# Properties predicted by machine learning for materials that may not exist (not first-principles results)

When cubic Bi1 Cs3 S3 (P2$_{1}$3, no. 198) is calculated with ML-r²SCAN+rVV10, the m$_{h}$* is 16 mₑ.